Estimated by a model fitted to DFT

Task: estimate the ML-estimated r2SCAN+rVV10 result for the MoO2(100) [P42/mnm]/LaRh2(110) [Fd-3m] interface.
Answer: separation work 2.29 J/m2